Approximate values: calculated results with some random noise added.

With exchange and correlation described by approximate r2SCAN meta-GGA, the (3+/2+) CTL above the VBM for Si on Hf's site next to interstitial Cu in monoclinic HfO2 (P21/c) is about 0.62 eV.
For a system consisting of B_Al or B_Ga at the AlAs/GaAs(001) interface (1.56×10¹⁴ per cm²), the approximate r2SCAN meta-GGA segregation energy from bulk AlAs is -0.2 eV.
Using approximate HSE06 hybrid DFT, we find that the pairing energy (energy cost of separating the pair) for neutral defects for the Si_Hf–V_O center in hafnon (HfSiO4) is 0.72 eV.
Q: What is the approximate r2SCAN meta-GGA metastable (+/0) CTL above the VBM for the Si_Hf–H_i center in HfZrO4 (Pc, an ordered alloy)? A: about 3.72 eV.
